Q: What does ML-r²SCAN+rVV10 with HSE06 band edges give for Pmmn Cu3Al(100) on Pmc21 ScAlN2(100) [wurtzite (11-20)] (remark: this method failed a lab check)?
A: The barrier height Φ<sub>Bn</sub> is 2.1 eV.

Task: estimate the ML-DFT (PBEsol) result for Ba2Ti4AsP3 (space group Amm2).
Answer: intrinsic resistivity at 300 K 73 uOhm cm

Q: What does ML-DFT (r2SCAN) give for silver bismuth cadmium sulfide (AgBiCd<sub>2</sub>S<sub>4</sub>) (space group Cmmm, #65)?
A: The G-modulus is 27 GPa.

Task: estimate the ML-DFT (r2SCAN) result for sodium barium niobium oxide (NaBa<sub>3</sub>NbO<sub>6</sub>) (space group R-3c, #167).
Answer: electron band mass 1.4 m0

Q: What does ML-r²SCAN+U give for Ag2NiPdO4 (space group P2/m)?
A: The bulk modulus B is 146 GPa.

Task: estimate the ML-DFT (r2SCAN) result for Ta in dilute solid solution in face-centered cubic Au.
Answer: solution energy relative to the elemental solute 0.4 eV

Task: estimate the ML-DD-RSH-CAM result for Zn<sub>In</sub> in indium aluminum antimonide (InAlSb<sub>2</sub>) (space group R3m, #160) (remark: further charges may be stable).
Answer: transition level ε(0/-1) measured from the VBM 0.0 eV

Q: What does ML-hybrid DFT (HSE06) give for Ba4IrAu (space group C2/c)?
A: The estimated band gap is 0.0 eV.

Task: estimate the ML-RPBE result for a (0001)-oriented surface of tantalum niobium boride (Ta<sub>2</sub>NbB<sub>6</sub>) (space group R-3m, #166).
Answer: carbon adsorption energy calculated with the RPBE functional 2.0 eV

Q: What does ML-hybrid DFT (HSE06) give for Be<sub>15</sub>HgGe<sub>16</sub>P<sub>32</sub> (space group P-4, #81)?
A: The estimated band gap is 1.5 eV.

Task: estimate the ML-DFT (PBEsol) result for intermetallic La<sub>2</sub>IrZn<sub>2</sub> (space group C2/m, #12).
Answer: intrinsic resistivity at 300 K 96 uOhm cm

Q: What does ML-r²SCAN with hybrid band edges give for amorphous Tm2O3 on InP (remark: a learned potential made the glass; this method failed a lab check; 4f levels left out)?
A: The conduction-band offset ΔE<sub>c</sub> (Tm<sub>2</sub>O<sub>3</sub> minus InP) is 2.3 eV.

Task: estimate the ML-r²SCAN+rVV10 with HSE06 band edges result for In(101) bonded to rutile-structured SnO<sub>2</sub>(100).
Answer: barrier height Φ<sub>Bn</sub> -0.7 eV

Q: What does ML-r²SCAN with HSE06 band edges give for V<sub>Bi</sub> in calcium bismuth oxide (Ca<sub>2</sub>Bi<sub>2</sub>O<sub>5</sub>) (space group P2<sub>1</sub>/m, #11) (in the growth regime where the defect forms most readily) (remark: further charges may be stable)?
A: The defect formation energy E^f for a mid-gap Fermi level is 2.7 eV.

Task: estimate the ML-DFT (r2SCAN) result for aluminum zirconium oxide (Al<sub>2</sub>Zr<sub>2</sub>O<sub>7</sub>) (space group Fdd2, #43).
Answer: heat of formation -3.5 eV/atom

Q: What does ML-r²SCAN+rVV10 with HSE06 band edges give for Tl(0001) bonded to zircon-structured HfSiO<sub>4</sub>(101)?
A: The barrier height Φ<sub>Bn</sub> is 3.3 eV.